Surrogate-model predictions for possibly hypothetical materials (not calculations)

CsSr2F8 (Pmm2); ML-r²SCAN; shear modulus 18.7 GPa
Cs3Rh2I9 (Fm-3m), (110) surface; ML-r²SCAN; ionization potential 5.69 eV
orthorhombic Nb4C3(201) surface (Cmmm); ML-r²SCAN; γ_surf 2.05 J/m^2
amorphous SiO2/HfO2 gate stack with 75% Ba–25% Ra oxide dipole layer; ML-r²SCAN (remark: a learned potential made the glass; this method failed a lab check; the HfO2 is largely crystalline); threshold voltage shift -1.321 V
amorphous Hf63Al28Zr9 oxide; ML-r2SCAN+rVV10 (remark: a learned potential made the glass); per-atom formation energy -3.60 eV per atom
Hf3ScMn3Si3 (P4/mmm); ML-r²SCAN; formation energy -0.58 eV per atom
amorphous Ta62Mg31Ti7 oxide; ML-r2SCAN with HSE06's shift (remark: a learned potential made the glass; this method failed a lab check); predicted Tauc gap energy E_T 4.63 eV
TiAl3(112) on a BaPdS2(110) substrate; ML-r2SCAN+rVV10 with HSE06 band edges (remark: this method failed a lab check); n-type SBH 0.03 eV
tetragonal Zn3P(301) surface (I4/mmm); ML-r²SCAN; γ_surf 0.39 J/m^2
trigonal Ta5Hf3C4 (P3m1); ML-r2SCAN, from the Fermi surface; mean intraband plasma frequency 3.10 eV
a-Si0.77Sr0.23O1.77; ML-r2SCAN+rVV10 (remark: a learned potential made the glass); per-atom formation energy -3.08 eV per atom
Mg0.375Cd0.125Zn0.5O/InxGa1−xN (x = 0.25) heterojunction grown on ZnO(0001); ML-HSE06+SOC (remark: this method failed a lab check); valence band offset of the first layer with respect to the second layer -0.47 eV
trigonal K4WO5(0001) surface (P3); ML-r²SCAN; ionization potential 2.99 eV
Pt3Sn(111)–Al2O3(0001) (corundum type) interface; ML-r2SCAN+rVV10 with HSE06 band edges; n-type SBH 5.59 eV
tetragonal SrMg3SiP4(110) surface (I41/a); ML-r²SCAN; ionization potential 3.87 eV
monoclinic K3Y2PuSe6 (C2/m), Y antisite on the K site (Y_K), at the chemical potential limit most favorable to the defect; ML-r2SCAN with HSE06 band edges (remark: further charges may be stable); defect formation energy with E_F halfway between the VBM and CBM 0.30 eV